ML estimates for materials that may not exist (not first-principles results):

With ML-r²SCAN+rVV10 with HSE06 band edges, we obtain for BiOCl monolayer on a PtTe electrode (remark: this method failed a lab check) an n-type barrier height of 0.15 eV. Calculations on antisite As on the Np sublattice (AsNp) in orthorhombic NpO(AsO4) in P2_12_12_1, No. 19 with ML-r²SCAN with HSE06 band edges (remark: further charges may be stable) yield an E(+/0) - E_VBM of 1.53 eV. Calculations on WSi2N4 monolayer on a NiTe2 electrode with ML-r²SCAN+rVV10 with HSE06 band edges (remark: this method failed a lab check) yield an n-type barrier height of 1.59 eV. Calculations on the (010) surface plane of orthorhombic LaCu2Sb2 in Cmcm, No. 63 with an ML model of the study of adsorption in HSE06+D4 (starting from r²SCAN's structures) yield an energy of adsorption of OH from the D4-corrected HSE06 hybrid functional of -1.00 eV. Calculations on tetragonal SrRhBN in P4/nmm, No. 129 with ML-r2SCAN yield an estimated band gap of 0.00 eV. Calculations on C2/m Ni3Sn4(100) on P-1 Nb2Se9(010) with ML-r²SCAN+rVV10 with HSE06 band edges (remark: this method failed a lab check) yield an n-type barrier height of 0.84 eV. With ML-HSE06, we obtain for amorphous Al40Si34Y26 oxide (remark: a learned potential made the glass) an estimated band gap including tail states of 5.60 eV. Calculations on hexagonal Rb5MgAs2I3Cl10 in P6_3/mmc, No. 194 with ML-r²SCAN+rVV10 yield a formation energy of -1.63 eV per atom. With ML-r²SCAN with hybrid band edges, we obtain for the interface between a-Y0.6Al0.4O1.09P0.27 and 4H-SiC (remark: a learned potential made the glass; this method failed a lab check) a conduction band discontinuity (insulator relative to the semiconductor) of 0.41 eV. Calculations on antisite O on the Zn sublattice (OZn) in monoclinic MgZnO2 in Cm, No. 8 with ML-r²SCAN+rVV10 with HSE06 band edges (remark: further charges may be stable) yield an E(+/0) - E_VBM of 1.16 eV. With ML-RPBE, we obtain for the (010) surface of CaAu in Cmcm an energy of hydrogen adsorption with the revised Perdew–Burke–Ernzerhof (RPBE) functional of -0.07 eV. Calculations on an amorphous SiO2–HfO2 dielectric stack incorporating a layer of Yb–Nd–O with cation fractions of 75% Yb and 25% Nd with ML-r2SCAN (remark: a learned potential made the glass; this method failed a lab check; the HfO2 is largely crystalline) yield a threshold voltage shift ΔV_th of -0.349 V. With ML-r2SCAN, we obtain for tetragonal Ti5NbNi4 in P4/mmm, No. 123 a plasma frequency of 3.77 eV. Calculations on bilayer CoPSe3 with ML-r²SCAN+rVV10 (remark: this method failed a lab check) yield an interfacial work of separation of 0.296 J/m^2. With ML-r²SCAN+rVV10 with HSE06 band edges, we obtain for a HfSiS(001)/CaO(100) Schottky contact, lattice match 2 (remark: this method failed a lab check) an n-type barrier height of 4.38 eV. With ML-HSE06, we obtain for the (001) surface plane of monoclinic CaSbO2Cl in P2_1/m, No. 11 (from the bulk band edges) a valence band maximum below the vacuum level of 6.68 eV. With ML-r²SCAN+rVV10, we obtain for monoclinic Cd3Hg3Bi4Sb2 in P2_1, No. 4 an estimated band gap of 0.00 eV. Calculations on tetragonal Cr4RuIr3 in I4/mmm, No. 139 with ML-r2SCAN yield an estimated band gap of 0.00 eV. Calculations on triclinic Ba2LaBiSe5 in P-1, No. 2 with ML-r²SCAN+rVV10 yield an electron effective mass m* of 0.57 m0. Calculations on the C-terminated tungsten carbide-type WC(0001)–Sb(0001) interface with ML-r²SCAN+rVV10 (remark: this method failed a lab check) yield an ideal work of separation (W_sep) of 1.75 J/m^2. Calculations on orthorhombic Ba2Y2Se5 in Cmcm, No. 63 with ML-r2SCAN yield a high-frequency dielectric constant ε_∞ (r2SCAN) of 5.89. With ML-r²SCAN+rVV10, we obtain for the (100) surface plane of orthorhombic CaMnSiS4 in I222, No. 23 (from the bulk band edges) a valence band maximum below the vacuum level of 6.24 eV. With ML-r²SCAN+rVV10, we obtain for amorphous Si92Ba8 oxynitride with 77% N (remark: a learned potential made the glass) an E-modulus of 177 GPa. Calculations on tetragonal Sr2ZrSe2S2 in I4/mmm, No. 139 with ML-r²SCAN+rVV10 (remark: without LO-TO splitting) yield an ω_max(Γ) of 371 cm⁻¹.